Surrogate-model predictions

Compound & Symmetry & System & Functional & Remark & Result \\
\hline
3C-SiC & F-43m & B on C's site next to interstitial O & surrogate hybrid DFT (HSE06) & - & binding energy (B_C⁰ + O_i⁺¹ ⇌ (B_C-O_i)⁺¹, positive if bound) 2.51 eV \\
α-Al2O3 & - & Fe incorporated on the Al sublattice next to Si incorporated on the O sublattice & ML-hybrid DFT (HSE06) & - & binding energy (neutral pair from neutral constituents, positive if bound) 1.59 eV \\
GaP & - & diffusion of interstitial S, q=+2 & ML-DFT (r2SCAN) & - & migration barrier 1.4 eV \\
rhombohedral LiTaO3 & - & diffusion of interstitial Si, q=+2 & ML-DFT (r2SCAN) & - & migration barrier 1.48 eV \\
baddeleyite-type HfO2 & - & P incorporated on the Hf sublattice next to Ta incorporated on the Hf sublattice & surrogate hybrid DFT (HSE06) & - & binding energy (neutral pair from neutral constituents, positive if bound) 1.15 eV \\
GaN & - & Ta incorporated on the Ga sublattice next to O at an interstitial site & ML-hybrid DFT (HSE06) & - & binding energy (Ta_Ga⁺² + O_i⁻² ⇌ (Ta_Ga-O_i)⁰, positive if bound) 2.54 eV \\
alpha-quartz GeO2 & No. 152 & La incorporated on the Ge sublattice next to Si incorporated on the Ge sublattice & surrogate hybrid DFT (HSE06) & - & binding energy (La_Ge⁻¹ + Si_Ge⁰ ⇌ (La_Ge-Si_Ge)⁻¹, positive if bound) 0.25 eV \\
monoclinic Ga2O3 & - & Mo incorporated on the Ga sublattice next to Zr incorporated on the Ga sublattice & ML-estimated hybrid DFT (HSE06) & shallow levels aren't counted & (+2/+1) charge transition level above the VBM 2.76 eV \\
cubic Sc2O3 & No. 206 & I incorporated on the O sublattice next to a vacancy on the Sc sublattice & ML-hybrid DFT (HSE06) & shallow levels aren't counted & (+2/+1) charge transition level below the CBM 4.47 eV \\
InGaZnO4 & No. 10 & Cd incorporated on the In sublattice next to Zr incorporated on the Zn sublattice, ordered alloy structure & ML-hybrid DFT (HSE06) & - & binding energy (Cd_In⁰ + Zr_Zn⁺² ⇌ (Cd_In-Zr_Zn)⁺², positive if bound) 0.17 eV \\
monoclinic ZrO2 & P21/c & Sn on Zr's site next to interstitial Fe & ML-predicted hybrid DFT (HSE06) & shallow levels aren't counted & acceptor ionization energy (0/-1) 4.14 eV \\
α-quartz SiO2 & - & diffusion of interstitial N, q=+3 & ML-predicted DFT (r2SCAN) & - & migration barrier 1.28 eV \\
cubic Y2O3 & No. 206 & In incorporated on the Y sublattice next to Sb incorporated on the Y sublattice & ML-predicted hybrid DFT (HSE06) & shallow levels aren't counted & (0/-2) charge transition level above the VBM 4.73 eV \\
ordered Hf0.5Zr0.5O2 & No. 7 & Ag incorporated on the Zr sublattice next to N incorporated on the O sublattice, ordered alloy structure & ML-hybrid DFT (HSE06) & - & binding energy (neutral pair from neutral constituents, positive if bound) 3.84 eV \\
HfSiO4 & No. 141 & Sc incorporated on the Hf sublattice next to vanadium at an interstitial site & estimated hybrid DFT (HSE06) & shallow levels aren't counted & (-1/-2) charge transition level above the VBM 6.36 eV \\
AlN & - & Zr incorporated on the Al sublattice next to C at an interstitial site & ML-hybrid DFT (HSE06) & shallow levels aren't counted & (+1/0) charge transition level above the VBM 2.8 eV \\
diamond cubic Si & Fd-3m & Ge on Si's site next to P on Si's site & ML-hybrid DFT (HSE06) & - & binding energy (Fermi energy at mid-gap, positive if bound) -0.01 eV \\
wurtzite BeO & P63mc & Ga on O's site next to a vacancy of O & estimated hybrid DFT (HSE06) & shallow levels aren't counted & (-2/-3) charge transition level above the VBM 7.5 eV \\
2H-WS2 & No. 194 & Re incorporated on the W sublattice next to Se incorporated on the S sublattice & ML-hybrid DFT (HSE06) & - & binding energy (neutral pair from neutral constituents, positive if bound) -0.06 eV \\
MgO & - & Ag incorporated on the Mg sublattice next to C incorporated on the Mg sublattice & surrogate hybrid DFT (HSE06) & - & binding energy (neutral pair from neutral constituents, positive if bound) 2.96 eV \\
ZnTe & - & vacancy-mediated Zr diffusion on the Zn sublattice, q=-2 & ML-predicted DFT (r2SCAN) & - & migration barrier 1.54 eV \\
cubic BAs & - & Be incorporated on the B sublattice next to Zr incorporated on the B sublattice & surrogate hybrid DFT (HSE06) & - & binding energy (neutral pair from neutral constituents, positive if bound) 2.33 eV \\
c-BN & - & Cl incorporated on the N sublattice next to O incorporated on the N sublattice & ML-hybrid DFT (HSE06) & shallow levels aren't counted & acceptor ionization energy (0/-1) 5.51 eV \\
tetragonal SrTiO3 & - & Ca incorporated on the Sr sublattice next to vanadium at an interstitial site & ML-predicted hybrid DFT (HSE06) & - & binding energy (Fermi level at the host's own trapped hole's level, positive if bound) 0.16 eV \\
beta-Si3N4 & P63/m & Mg on Si's site next to P on N's site & ML-estimated hybrid DFT (HSE06) & - & binding energy (Mg_Si⁰ + P_N⁺² ⇌ (Mg_Si-P_N)⁺², positive if bound) 5.04 eV \\
hexagonal La2O3 & - & Cl incorporated on the O sublattice next to a vacancy on the La sublattice & surrogate hybrid DFT (HSE06) & - & binding energy (neutral pair from neutral constituents, positive if bound) 5.76 eV \\
fluorite-type CaF2 & - & vacancy-mediated Y diffusion on the Ca sublattice, q=-1 & ML-predicted hybrid DFT (HSE06) & - & migration barrier 2.77 eV \\
CdTe & - & diffusion of interstitial W, q=+2 & surrogate DFT (r2SCAN) & - & migration barrier 1.03 eV \\
ZnO & - & C incorporated on the O sublattice next to a native Zn interstitial & ML-hybrid DFT (HSE06) & shallow levels aren't counted & (+1/0) charge transition level above the VBM 2.4 eV \\
Ge & - & Li at an interstitial site next to Ni at an interstitial site & ML-hybrid DFT (HSE06) & - & binding energy (neutral pair from neutral constituents, positive if bound) 0.11 eV \\
AlAs & F-43m & C migration by the vacancy mechanism, zinc-blende, on As's site, paired with a vacancy of As, charge 0 & surrogate DFT (r2SCAN) & - & migration barrier 2.59 eV \\
sinoite (Si2N2O) & - & N on the O site next to W incorporated on the Si sublattice & estimated hybrid DFT (HSE06) & - & binding energy (neutral pair from neutral constituents, positive if bound) 2.73 eV \\